Estimates from a network trained on simulations for possibly hypothetical materials.

melt-quenched amorphous Al₂O₃-Sc₂O₃-SiO₂-GeO₂ (molar ratio 32.1:20.6:26:21.4) | ML-r²SCAN+rVV10 (remark: a learned potential made the glass) | E: 113 GPa
Y₀.₆Lu₀.₄O₁.₅ on a 4H-SiC substrate | ML-r²SCAN with hybrid band edges (remark: a learned potential made the glass; this method failed a lab check) | ΔE_c (insulator minus the semiconductor): -0.1 eV